A machine-learned model estimated all of the following values to approximate the stated functional; they are not calculations or measurements. Some random noise has been added.

This section concerns the complex formed by zinc at an interstitial site and a substitutional aluminum impurity in cubic carbon (No. 227), whose binding energy (neutral defects, positive = bound) in estimated HSE06 is 6.65 eV.
According to estimated HSE06, the E_bind (positive if bound) for neutral defects for a Ba(Mo)-H(S) pair in 2H-MoS₂ equals 2.6 eV.
For Ti_i–Pd_Cd in cadmium(II) telluride, we find the estimated HSE06 E_b for neutral pair from neutral constituents (positive = bound) to be 2.6 eV.
Method: estimated HSE06; property: complex binding energy (sum of the two neutral formation energies minus that of the neutral pair); structure: a single Hf adatom adjacent to the As_Mo substitutional defect in ML MoS2; value: 2.94 eV.
For Mo on Zn's site next to Si on O's site in wurtzite ZnO (P63mc), the E_bind (neutral pair from neutral constituents, positive means attraction) at the estimated HSE06 level of theory is 3.2 eV.
The short answer is that the estimated HSE06 pair binding energy (neutral charge states, negative if unbound) for the In-on-Mo substitution as a nearest neighbour of an extra Cu atom on the monolayer in ML MoS2 is 2.26 eV.
Here the E_b (isolated defects minus complex) for neutral defects for a Liᵢ-Nᵢ pair in beta-gallium(III) oxide (C2/m) is given by estimated HSE06 as about 2.83 eV.
